# Properties predicted by machine learning for real and hypothetical materials (not simulated directly)

crystal, space group, method, remark, result
GaN–a-Sc0.9Zr0.1O1.55 interface, -, ML-r2SCAN with hybrid band edges, a learned potential made the glass; this method failed a lab check, conduction-band offset (Sc0.9Zr0.1O1.55 minus GaN) 1.65 eV
trigonal ordered ThSi0.75Ge2.25, P3m1, ML-DFT (r2SCAN), -, formation energy -0.47 eV per atom